Predictions of a model fitted to DFT for known or invented materials.

We ran ML-r2SCAN on HfTiAu2 (No. 123) and found that its bulk modulus is 151 GPa.
When a Pt (110) contact to 1L antimonene is calculated with ML-r2SCAN+rVV10 with HSE06 band edges (remark: this method failed a lab check), the electron barrier is 1.0 eV.
When a Co-for-La substitution (CoLa) in AgLaSe2 (No. 164) is calculated with ML-HSE06 (remark: further charges may be stable), the transition level above valence band (+1/0) is 0.0 eV.
When the junction between InxAl1−xAs (x = 0.625) and Zn0.4375Cd0.3125Mg0.25Se0.5625Te0.4375, strained to InAs0.125P0.875 (001) is calculated with ML-HSE06+SOC (remark: this method failed a lab check), the electron barrier from the first layer into the second is 0.3 eV.
We ran ML-r2SCAN+rVV10 on Fm-3m NiSi2(111) on R-3m KLaO2(10-14), fit 2 (remark: this method failed a lab check) and found that its work of separation is 1.2 J/m².
When GdSi7Sb4S15 (No. 2) is calculated with ML-r2SCAN+rVV10, quasi-harmonic to first order, the mean linear thermal expansion at 300 K by r2SCAN is 12 10⁻⁶/K.
When gallium titanium aluminum oxynitride glass (Ti/(Ga+Ti+Al) = 0.25, Al/(Ga+Ti+Al) = 0.08, N/(N+O) = 0.17) is calculated with ML-HSE06 (remark: a learned potential made the glass), the predicted gap with tail states is 3.6 eV.
We ran ML-r2SCAN+rVV10 on Al37As34(10-10) surface (No. 143) and found that its surface energy is 0.9 J/m².
We ran ML-r2SCAN on the (001) surface of Sr2O(SO4) (C2/m) (from the bulk band edges) and found that its ionization potential is 5.7 eV.
We ran an ML model of a dielectric-dependent hybrid+SOC on the junction between Ca0.5Pb0.5Zr0.5Hf0.5O3 and K0.5Ag0.5Ta0.25Sb0.75O3, strained to PrScO3 (001) (remark: this method failed a lab check) and found that its electron barrier from the first layer into the second is -2.9 eV.
When monolayer MoSi2N4 on Co(0001) is calculated with ML-r2SCAN+rVV10 with HSE06 band edges (remark: this method failed a lab check), the electron barrier is 0.4 eV.
We ran ML-RPBE on Fe11P8(001) surface (No. 62) and found that its adsorption energy of S by RPBE is -1.4 eV.
When FeGa2Al (No. 136) is calculated with ML-r2SCAN, the bulk modulus is 117 GPa.
When Ba3Ga2O5F2 (No. 139) is calculated with ML-r2SCAN, the mean electron mass is 0.4 electron masses.
When Pr on Ba's site in BaZrO3 (I4/mcm) (in the growth that favours it most) is calculated with ML-r2SCAN with HSE06 band edges (remark: further charges may be stable), the formation energy with Fermi level in mid gap is -1.4 eV.
When a Ru (0001) contact to 1L SnS2 is calculated with ML-r2SCAN+rVV10 with HSE06 band edges (remark: this method failed a lab check), the electron barrier is 0.8 eV.